## glassy Se-As-Ge (39 at.% As and 10 at.% Ge, balance Se)
ML-r2SCAN with HSE06's shift results
remark: a learned potential made the glass; this method failed a lab check
estimated Tauc gap: 1.49 eV

## amorphous Al64P36 oxide
ML-r2SCAN with HSE06's shift results
remark: a learned potential made the glass; this method failed a lab check
estimated Tauc gap: 6.65 eV

## amorphous Ti43Nb30La27 oxide
ML-r2SCAN with HSE06's shift results
remark: a learned potential made the glass; this method failed a lab check
estimated Tauc gap: 4.29 eV

## glassy Se-Si-Ge (40 at.% Si and 15 at.% Ge, balance Se)
ML-r2SCAN with HSE06's shift results
remark: a learned potential made the glass; this method failed a lab check
estimated Tauc gap: 1.48 eV

## glassy In-Ge-Zn-W-O (cation ratio In:Ge:Zn:W = 56:28:10:6)
ML-r2SCAN with HSE06's shift results
remark: a learned potential made the glass; this method failed a lab check
estimated Tauc gap: 2.94 eV

## glassy As-Ge-Ta (39 at.% Ge and 22 at.% Ta, balance As)
ML-r2SCAN with HSE06's shift results
remark: a learned potential made the glass; this method failed a lab check
estimated Tauc gap: 1.32 eV

## amorphous Ni77Y23 oxide
ML-r2SCAN with HSE06's shift results
remark: a learned potential made the glass; this method failed a lab check
estimated Tauc gap: 4.00 eV

## glassy La-Ba-Pb-O (cation ratio La:Ba:Pb = 68:21:11)
ML-r2SCAN with HSE06's shift results
remark: a learned potential made the glass; this method failed a lab check
estimated Tauc gap: 3.42 eV

## glassy Zn-S-In (28 at.% S and 27 at.% In, balance Zn)
ML-r2SCAN with HSE06's shift results
remark: a learned potential made the glass; this method failed a lab check
estimated Tauc gap: 1.04 eV

## glassy W-Hf-O (cation ratio W:Hf = 51:49)
ML-r2SCAN with HSE06's shift results
remark: a learned potential made the glass; this method failed a lab check
estimated Tauc gap: 4.16 eV

## amorphous Al59Si41 oxynitride with 47% N
ML-r2SCAN with HSE06's shift results
remark: a learned potential made the glass; this method failed a lab check
estimated Tauc gap: 4.91 eV

## amorphous Zn66Sn23W11 oxide
ML-r2SCAN with HSE06's shift results
remark: a learned potential made the glass; this method failed a lab check
estimated Tauc gap: 2.99 eV